Estimates from a network trained on simulations for known or invented materials.

| crystal | functional | remark | work of separation [J/m²] |
|---|---|---|---|
| Fm-3m Ag(100) on Immm Na2PtO2(001), fit 3 | ML-r2SCAN+rVV10 | this method failed a lab check | 0.7 |
| orthorhombic NdScO3(100) deposited on orthorhombic ZrPtGe(100), lattice match 2 | ML-r2SCAN+rVV10 | this method failed a lab check | 2.5 |
| cubic Mo3Ge(110) deposited on tetragonal NbGa3(101) | ML-r2SCAN+rVV10 | this method failed a lab check | 4.5 |
| hexagonal WN(10-10) deposited on monoclinic Ba2TiO4(001) | ML-r2SCAN+rVV10 | this method failed a lab check | 0.9 |
| cubic Ta(111) deposited on hexagonal YGa2(10-11) | ML-r2SCAN+rVV10 | this method failed a lab check | 3.2 |
| cubic Co2MnSn(111) deposited on rhombohedral Ni3S2(10-11) | ML-r2SCAN+rVV10 | this method failed a lab check | 3.1 |
| I4/mmm In(001) on P-3m1 Ba3MgNb2O9(11-20) | ML-r2SCAN+rVV10 | this method failed a lab check | 0.6 |
| cubic YP(100) deposited on hexagonal Ti2AlN(0001) | ML-r2SCAN+rVV10 | this method failed a lab check | 2.7 |
| rhombohedral CuAlO2(01-12) deposited on cubic Lu2O3(110) | ML-r2SCAN+rVV10 | this method failed a lab check | 1.3 |
| cubic InP(110) deposited on cubic K2SiF6(111) | ML-r2SCAN+rVV10 | this method failed a lab check | 0.2 |
| monoclinic TaON(100) deposited on orthorhombic RuP2(101) | ML-r2SCAN+rVV10 | this method failed a lab check | 1.8 |
| hexagonal BeO(0001)A deposited on orthorhombic Sb2Se3(100) | ML-r2SCAN+rVV10 | this method failed a lab check | 0.5 |
| R-3m PdCoO2(0001) on P63/mmc Nb2GaC(0001) | ML-r2SCAN+rVV10 | this method failed a lab check | 6.2 |
| cubic LaSe(100) deposited on cubic Cu(111), lattice match 2 | ML-r2SCAN+rVV10 | this method failed a lab check | 1.7 |
| tetragonal ZnGeAs2(110) deposited on cubic Cu(100) | ML-r2SCAN+rVV10 | this method failed a lab check | 1.9 |
| cubic AgCl(110) deposited on tetragonal Ga2AsP(100) [zincblende (110)] | ML-r2SCAN+rVV10 | this method failed a lab check | 1.2 |